Estimates, from a fitted model

For each compound: ML-estimated band gap [electronvolts]; ML-estimated formation enthalpy [eV/atom]
Sb2Se2.86S0.14 (Pnma) = 1.16 -0.25
Tl0.8Fe0.2I (Cmcm) = 2.18 -0.55
YPdSb0.02Bi0.98 = 0.09 -1.04
NbTeRuO7 = 1.42 -1.73
Mg2Nd2Ba4O9 = 4.63 -3.21
AgSmSe2 = 1.62 -1.38
Tl(SiS2)2 = 2.82 -0.76
In0.83Ga0.17NO0.052 = 1.35 -0.24
Eu3Ag2Sn1.94Si0.06Se8 = 1.75 -1.13
Be0.5Zn0.5O = 5.19 -2.45
Y0.94Ga0.06CuS2 = 2.38 -1.56
Sn2Ca3S5F4 = 2.34 -2.31
Na2BaS2 = 3.68 -1.75
Al0.42In0.58P (P6_3mc) = 2.28 -0.52
MnNb0.2VBi0.8O5 = 1.86 -2.12
ordered Rb1.5Na1.5BiI6 = 1.87 -1.05